Estimates, from a fitted model

ML-estimated ε_0:
CoMoO6V 11.2
LiBeVO4 7.3
Al0.78B0.22N 9.7
NdErTaGaO7 23.1
Ca2GdTaO6 27.4
Ag2Cu2B12O21 6.3
La4Mg2SiIr2O14 16.1
PN 9.9